However they are worded, all statements below give machine-learned estimates of the named method's results, not calculations or measurements. Some random noise has been added.

For one Ge atom in place of a host Si atom at the junction of La and Si(110) (remark: an idealized interface), we find the ML-predicted r2SCAN interfacial segregation energy to be -0.55 eV.
The short answer is that the ML-predicted r2SCAN segregation energy (best interface site versus semiconductor bulk, negative values favour pile-up) for an interface between SrGe (relaxed from COD 2311053) and Si(110) containing In occupying one Si site (remark: an idealized interface) is -1.2 eV.
We report the ML-predicted r2SCAN segregation energy for an interface between YIn and Si(111) containing Te occupying one Si site (remark: an idealized interface) as -2.8 eV.
Evaluating the bulk-to-interface transfer energy (dopant energy at the best interface site minus that in the semiconductor) for substitutional Se on the Si site at the plane of contact between PdSi and Si(110) (remark: an idealized interface) with ML-predicted r2SCAN gives -2.2 eV.
With exchange and correlation described by ML-predicted r2SCAN, the segregation energy (dopant energy at the best interface site minus that inside the semiconductor) for the N interstitial at the Rh/Ge(110) interface (remark: an idealized interface) is -1.20 eV.
Based on ML-predicted r2SCAN, the segregation energy (negative when the best interface site is more stable than a site inside the semiconductor) for C at a site normally held by Si at an interface site in the Zr5Si3/Si(111) stack (remark: an idealized interface) is estimated at -1.3 eV.
We consider an interstitial Zr atom sitting between the HfGe2 film and the Si(110) surface (remark: an idealized interface), for which the ML-predicted r2SCAN interfacial segregation energy (energy at the preferred interface site, taking the semiconductor interior as zero) is -1.59 eV.
For the segregation energy (best interface site versus semiconductor bulk, negative values favour pile-up) of In occupying one Si site sitting between the ScPt3 film and the Si(111) surface (remark: an idealized interface), ML-predicted r2SCAN yields about -1.4 eV.
Method: ML-predicted r2SCAN; property: minimum segregation energy (interface minus semiconductor interior, at the most favourable site); structure: Mg occupying one Si site located at the SiGe(110)/SrSi (relaxed from COD 1538529) boundary (remark: an idealized interface); value: about -2.5 eV.
System: an interface between Ni2Si and Ge(110) containing Pt at an interstitial site (remark: an idealized interface); functional: ML-predicted r2SCAN; segregation energy (minimum dopant energy over interface sites minus its energy within the semiconductor): -1.94 eV.
